RhSbP in P21/c was studied in ML-r2SCAN, where its static dielectric constant equals 31.8.